# Estimates from a network trained on simulations (not first-principles results)

Within ML-r²SCAN, 61.3La2O3–27.4SiO2–11.3MgO glass (mol%) (remark: a learned potential made the glass) is found to have an E_form of -3.45 eV atom⁻¹.
amorphous As23Si27Se29Te21 was studied in ML-r2SCAN+D3 (remark: a learned potential made the glass), where its E_form equals -0.10 eV atom⁻¹.
Within ML-r²SCAN, amorphous Mg38Al31Se31 oxide (remark: a learned potential made the glass) is found to have an E_form of -2.56 eV atom⁻¹.
Within ML-r²SCAN, Si0.88Ta0.12O1.185N0.584 glass (remark: a learned potential made the glass) is found to have an E_form of -2.18 eV atom⁻¹.
Ge19Si25Te43S13 glass was studied in ML-r2SCAN+D3 (remark: a learned potential made the glass), where its E_form equals -0.04 eV atom⁻¹.
Within ML-r²SCAN, amorphous Si38Al33Sc17La12 oxynitride with 11% N (remark: a learned potential made the glass) is found to have an E_form of -3.00 eV atom⁻¹.
Within ML-r2SCAN+D3, As45Si6Te49 glass (remark: a learned potential made the glass) is found to have an E_form of 0.10 eV atom⁻¹.
Si0.91Al0.09O1.398N0.372 glass was studied in ML-r²SCAN (remark: a learned potential made the glass), where its E_form equals -2.45 eV atom⁻¹.
57SiO2–43SrO glass (mol%) was studied in ML-r²SCAN (remark: a learned potential made the glass), where its E_form equals -3.12 eV atom⁻¹.
Ge20Si8S36Se36 glass was studied in ML-r2SCAN+D3 (remark: a learned potential made the glass), where its E_form equals -0.27 eV atom⁻¹.
amorphous As32Ga28S40 was studied in ML-r2SCAN+D3 (remark: a learned potential made the glass), where its E_form equals -0.38 eV atom⁻¹.
As45Sb26S16Se13 glass was studied in ML-r2SCAN+D3 (remark: a learned potential made the glass), where its E_form equals 0.01 eV atom⁻¹.
Within ML-r2SCAN+D3, amorphous Y18Ge17S65 (remark: a learned potential made the glass) is found to have an E_form of -0.95 eV atom⁻¹.
amorphous S77Sc23 oxynitride with 18% N was studied in ML-r²SCAN (remark: a learned potential made the glass), where its E_form equals -2.15 eV atom⁻¹.
Within ML-r²SCAN, 72SiO2–20TiO2–8SrO glass (mol%) (remark: a learned potential made the glass) is found to have an E_form of -2.99 eV atom⁻¹.
Within ML-r²SCAN, 85.1GeO2–8.6Al2O3–6.3La2O3 glass (mol%) (remark: a learned potential made the glass) is found to have an E_form of -2.41 eV atom⁻¹.
Within ML-r²SCAN, 44MgO–35SiO2–21TiO2 glass (mol%) (remark: a learned potential made the glass) is found to have an E_form of -2.98 eV atom⁻¹.
38.9Al2O3–41.7SiO2–19.4TiO2 glass (mol%) was studied in ML-r²SCAN (remark: a learned potential made the glass), where its E_form equals -3.06 eV atom⁻¹.
Within ML-r²SCAN, amorphous Te70Al30 oxynitride with 20% N (remark: a learned potential made the glass) is found to have an E_form of -1.65 eV atom⁻¹.
Te14Se86 glass was studied in ML-r2SCAN+D3 (remark: a learned potential made the glass), where its E_form equals 0.09 eV atom⁻¹.
81.4Al2O3–14.7La2O3–3.9SiO2 glass (mol%) was studied in ML-r²SCAN (remark: a learned potential made the glass), where its E_form equals -3.23 eV atom⁻¹.
Within ML-r²SCAN, Y0.61Ta0.31Ti0.08O1.323N0.352 glass (remark: a learned potential made the glass) is found to have an E_form of -2.91 eV atom⁻¹.
88SiO2–8.7Ta2O5–3.3HfO2 glass (mol%) was studied in ML-r²SCAN (remark: a learned potential made the glass), where its E_form equals -2.94 eV atom⁻¹.
29.9Ta2O5–54MgO–16.1Al2O3 glass (mol%) was studied in ML-r²SCAN (remark: a learned potential made the glass), where its E_form equals -2.99 eV atom⁻¹.
amorphous Sb oxynitride with 40% N was studied in ML-r²SCAN (remark: a learned potential made the glass), where its E_form equals -1.06 eV atom⁻¹.
Ga0.74Y0.26O1.286N0.143 glass was studied in ML-r²SCAN (remark: a learned potential made the glass), where its E_form equals -2.44 eV atom⁻¹.
Within ML-r2SCAN+D3, Ge20Se46Te34 glass (remark: a learned potential made the glass) is found to have an E_form of -0.05 eV atom⁻¹.
amorphous Al68Ge32 oxynitride with 39% N was studied in ML-r²SCAN (remark: a learned potential made the glass), where its E_form equals -2.07 eV atom⁻¹.
54GeO2–26.3Y2O3–19.7Al2O3 glass (mol%) was studied in ML-r²SCAN (remark: a learned potential made the glass), where its E_form equals -2.96 eV atom⁻¹.
Within ML-r2SCAN+D3, Si23Se46As31 glass (remark: a learned potential made the glass) is found to have an E_form of -0.20 eV atom⁻¹.
Within ML-r²SCAN, Si0.75Al0.25O0.997N0.585 glass (remark: a learned potential made the glass) is found to have an E_form of -2.18 eV atom⁻¹.
Ge9Sc8Ga4Se79 glass was studied in ML-r2SCAN+D3 (remark: a learned potential made the glass), where its E_form equals -0.23 eV atom⁻¹.